Output of a DFT surrogate for known or invented materials

Compound, Symmetry, Theory, Remark, Result
"melt-quenched amorphous SiScMgON (24.9 at.% Si, 12 at.% Sc, 3.2 at.% Mg, 37.7 at.% O and 22.2 at.% N)", -, ML-HSE06, a learned potential made the glass, estimated gap with tail states 4.18 eV
Cs4GeNb2TeO12, C2/m, ML-r2SCAN, -, formation energy -2.15 eV per atom
bilayer NiSSe, -, ML-r2SCAN+rVV10, this method failed a lab check, work of separation 0.467 J/m²
Ca2ZnO2Br2, "I4/mmm, no. 139", ML-HSE06, -, estimated band gap 3.65 eV
InTaO4(010) with a CuPd(110) overlayer, -, ML-r2SCAN+rVV10 with HSE06 band edges, -, electron barrier 2.20 eV
NbTeS4, "Cmc21, no. 36", ML-r2SCAN, -, bulk modulus 21.9 GPa
FeCu2Sb2Cl8F6, "C2/c, no. 15", ML-r2SCAN+U, without LO-TO splitting, highest zone-center phonon 503 cm⁻¹
I4/mcm CoSn2(101) on F-43m SiC(110), -, ML-r2SCAN+rVV10, this method failed a lab check, work of separation 1.98 J/m²
magnesium beryllium tungsten nitride (Mg2BeWN4), "I-42m, no. 121", ML-r2SCAN, -, estimated band gap 2.74 eV
Sn3Ir2Se3, R-3, ML-r2SCAN+rVV10, -, formation energy -0.52 eV per atom
calcium indium arsenide (Ca3InAs3), "Pnma, no. 62", ML-r2SCAN, -, electronic permittivity by r2SCAN 9.4
PdTe on GaSb(001), -, ML-r2SCAN, -, interface energy 0.38 J/m²